## triclinic Na6O(AsO4)Cl in P-1
ML-r2SCAN shifted to the HSE06 gap results
Abbe's number: 36

## tetragonal LaAc(PO4)2 in I-4m2
ML-r2SCAN shifted to the HSE06 gap results
direct absorption coefficient at 589 nm: 0 per μm

## AsSbO3 in P21/c
ML-r2SCAN with spin–orbit coupling results
valence-band spin-splitting constant: 0.000 eV Å

## tetragonal Ca2SeF2 in I4/mmm
ML-r2SCAN shifted to the HSE06 gap results
n (E ∥ c, λ = 589 nm): 2.0